Q: What does ML-r²SCAN give for amorphous H49Si51 at 2.042 g/cm³ (remark: a learned potential made the glass)?
A: The static dielectric constant is 11.1.